ML estimates (not simulated directly).

Q: What does ML-r2SCAN give for Mg5In4Ir [P4/mmm]?
A: The absorption cross section per unit volume of a small sphere in water from 400 to 700 nm is 10.4 μm²/μm³.

Task: estimate the ML-r2SCAN result for PdNi₆La₃B₂ [R-3m].
Answer: absorption cross section per unit volume of a small sphere in water from 400 to 700 nm 14.0 μm²/μm³

Task: estimate the ML-r2SCAN result for PtY₃Se₂ [P-3m1].
Answer: absorption cross section per unit volume of a small sphere in water from 400 to 700 nm 19.3 μm²/μm³

Task: estimate the ML-r²SCAN+rVV10 result for RuZrBaP [P4/nmm].
Answer: absorption cross section per unit volume of a small sphere in water from 400 to 700 nm 16.2 μm²/μm³

Q: What does ML-r2SCAN give for Sc₅Zr₂Y₂La [P4/mmm]?
A: The absorption cross section per unit volume of a small sphere in water from 400 to 700 nm is 18.5 μm²/μm³.

Task: estimate the ML-r2SCAN result for Zn₃AgSr₂ [Fmmm].
Answer: absorption cross section per unit volume of a small sphere in water from 400 to 700 nm 36.1 μm²/μm³

Task: estimate the ML-r2SCAN result for ZnTaTi₂C [P4/mmm].
Answer: absorption cross section per unit volume of a small sphere in water from 400 to 700 nm 11.0 μm²/μm³

Task: estimate the ML-r2SCAN result for P₆Ga₂As [P-62m].
Answer: absorption cross section per unit volume of a small sphere in water from 400 to 700 nm 6.35 μm²/μm³